Ca2MnPd3 (P4/mbm); ML-DFT (r2SCAN); Im ε_inter at ħω = 1.25 eV: 27
Ca₃MgAg₅B₅Rh₆ (Immm); ML-DFT (r2SCAN); Im ε_inter at ħω = 1.25 eV: 27
Y₂Ni₃In₄Fe (P4̄m2); ML-DFT (r2SCAN); Im ε_inter at ħω = 1.25 eV: 25
Sr3Ir4Bi2 (C2/m); ML-DFT (r2SCAN); Im ε_inter at ħω = 1.25 eV: 19
Sb₈Pt₂Rh (Cm); ML-DFT (r2SCAN); Im ε_inter at ħω = 1.25 eV: 23
CuGe₂S₄ (P4̄2m); ML-r²SCAN+rVV10; Im ε_inter at ħω = 1.25 eV: 1.1
Ca2Ti8Zn5Cu6As2Rh5 (P63mc); ML-DFT (r2SCAN); Im ε_inter at ħω = 1.25 eV: 32
NbV₅Ru₄ (P4/mmm); ML-DFT (r2SCAN); Im ε_inter at ħω = 1.25 eV: 40